All values below are estimates from a machine-learned model of what the named method would give, not calculations or measurements. Some random noise has been added.

Result for interstitial F at the BaGe/Si(100) interface (remark: an idealized interface), ML-estimated DFT-r2SCAN level, segregation energy (best interface site versus semiconductor bulk, negative values favour pile-up): -3.3 eV.
ML-estimated r2SCAN+rVV10 | X2 oxyorthosilicate-type Y$_{2}$SiO$_{5}$($\bar{1}$11) covered first with 10.6 atoms/nm² of H and then with Co(0001) (remark: this method failed a lab check: a work of adhesion's change between two substrates) | relaxed film-substrate work of separation | about 0.9 J/m²
Property: interface segregation energy; system: an extra Ru atom between lattice sites at the interface of YSi on Ge(110) (remark: an idealized interface); ML-estimated DFT-r2SCAN value: -2.9 eV.
In this work, the binding energy Eb (neutral defects, positive means attraction) for a Zr substitutional complexed with Co in an interstitial position (Zr_Si–Co_i) in diamond cubic silicon (Fd-3m, No. 227) at the ML-estimated DFT-HSE06 level is about 1.4 eV.
At the ML-estimated DFT-HSE06 level, the attachment energy (one extra neutral interstitial joining a neutral cluster, positive if bound) for a vacancy decorated with four Mg on adjacent substitutional sites in Ge with interstitial F attached is 4.5 eV.
For a system consisting of a complex of a substitutional chlorine impurity and cobalt at an interstitial site in Si (elemental silicon), the ML-estimated DFT-HSE06 binding energy of the complex (> 0 is attractive) for neutral pair from neutral constituents is 1.8 eV.
The ML-estimated DFT-HSE06 result for the binding energy of the complex (neutral defects, positive = bound) of the (Zn$_\text{i}$–F$_\text{i}$) defect complex in gallium(III) nitride (GaN) is 3.44 eV.
The binding energy for neutral pair from neutral constituents (positive means attraction) for the Ge_C–Be_C complex in C (Fd-3m, cubic), according to ML-estimated DFT-HSE06, is 2.4 eV.
This section concerns the Au(001)/spinel-type MgGa$_{2}$O$_{4}$(001) interface with 13.0 atoms of S per square nanometre (remark: this method failed a lab check: a work of adhesion's change between two substrates), whose interfacial work of separation in ML-estimated r2SCAN+rVV10 is 0.4 J/m².
The short answer is that the ML-estimated DFT-r2SCAN bulk-to-interface transfer energy (dopant energy at the best interface site minus that in the semiconductor) for a single Ti interstitial at the interface of Ge(100) with an overlayer of Au (remark: an idealized interface) is -3.2 eV.
If ML-estimated r2SCAN+rVV10 is used for a layer of Pd(111) on a substrate of C-ended tungsten carbide-type WC(0001) with 8.0e14 B atoms per square centimetre sandwiched between them (remark: this method has passed no lab check, and failed one on pairs that react), the resulting relaxed work of adhesion is 2.4 J/m².
The ML-estimated DFT-HSE06 result for the binding energy (positive if they attract) (between neutral defects) of a complex of a Zn interstitial and a H interstitial (Zn_{i}–H_{i}) in Ge is about 1.0 eV.
This section concerns a vacancy of Sc next to interstitial Cr in cubic Sc2O3 (Ia-3), whose E_bind for neutral pair from neutral constituents (positive means attraction) in ML-estimated DFT-HSE06 is 9.5 eV.
The short answer is that the ML-estimated r2SCAN+rVV10 work of adhesion (energy per area to part the interface into relaxed surfaces, leaving the impurity where the energy is lower) for the Cu(001)/CrB-type TaB(111) interface with Mn at a coverage of 1/4 ML (remark: this method has passed no lab check, and failed one on pairs that react) is about 4.06 J/m².
Evaluating the interstitial trapping energy (energy before capture minus energy after, neutral charge states throughout) for the defect in α-germanium made by adding a single Pd interstitial to a vacant site bordered by two Se in substitutional positions with ML-estimated DFT-HSE06 gives 2.2 eV.
In ML-estimated DFT-HSE06, the Eb (neutral defects, isolated defects minus complex) associated with interstitial Fe next to interstitial Li in zinc-blende SiGe (F-43m, an ordered alloy) is 0.7 eV.
The pair binding energy (positive if bound) for neutral defects for a rhenium–tungsten defect pair (Re$_{Be}$–W$_{i}$) in wurtzite BeO (P6$_{3}$mc), according to ML-estimated DFT-HSE06, is 2.0 eV.
The ML-estimated DFT-r2SCAN data give the segregation energy (energy change on moving the dopant from inside the semiconductor to its most stable interface site) for Be on the Si sublattice at the interface between Ni$_{2}$Ga$_{3}$ (relaxed from COD 7221118) and Si(110) (remark: an idealized interface) as about -1.70 eV.
